{"formula": "CdS/In0.125Al0.0625Ga0.8125Sb on GaSb(110)", "xc": "ML-HSE06 + SOC", "remark": "this method failed a lab check", "hole barrier from the first layer into the second [eV]": -1.89}